# Properties predicted by machine learning for real and hypothetical materials (not first-principles results)

monoclinic Sc<sub>3</sub>MgO<sub>8</sub> (P2<sub>1</sub>/c)
functional: ML-r2SCAN+U
E<sub>form</sub>: -2.80 eV/atom